Compound, Space group, Case, Functional, Isotopically pure lattice thermal conductivity [W/(m K)]
Ho3CuSnSe7, P63, at 300 K, ML-r2SCAN, 0.75